# Values estimated by a neural network for possibly hypothetical materials

Q: What does ML-r²SCAN give for amorphous iron-nickel-cobalt-boron (51 at.% Fe, 17 at.% Ni, 12 at.% Co and 20 at.% B) (remark: a learned potential made the glass)?
A: The gravimetric density is 7.70 g/cm3.

Task: estimate the ML-r2SCAN+rVV10 result for amorphous Al₂₁.₇Sr₉.₆Hf₈.₈O₅₉.₈ (remark: a learned potential made the glass).
Answer: gravimetric density 4.96 g/cm3

Q: What does ML-r2SCAN+rVV10 give for amorphous Ba83Pb17 oxide (remark: a learned potential made the glass)?
A: The gravimetric density is 6.01 g/cm3.

Task: estimate the ML-r²SCAN result for amorphous iron-cobalt-silicon-boron (34 at.% Fe, 11 at.% Co, 33 at.% Si and 22 at.% B) (remark: a learned potential made the glass).
Answer: gravimetric density 6.05 g/cm3

Task: estimate the ML-r²SCAN result for amorphous iron-cobalt-aluminum-boron (42 at.% Fe, 17 at.% Co, 16 at.% Al and 25 at.% B) (remark: a learned potential made the glass).
Answer: gravimetric density 6.51 g/cm3

Q: What does ML-r2SCAN+rVV10 give for amorphous Zn₂₈.₅Ba₂₁.₅O₅₀ (remark: a learned potential made the glass)?
A: The gravimetric density is 5.59 g/cm3.

Q: What does ML-r²SCAN give for amorphous Fe86Si9B5 (remark: a learned potential made the glass)?
A: The gravimetric density is 7.28 g/cm3.

Q: What does ML-r2SCAN+rVV10 give for amorphous Ti85Cu15 oxide (remark: a learned potential made the glass)?
A: The gravimetric density is 4.14 g/cm3.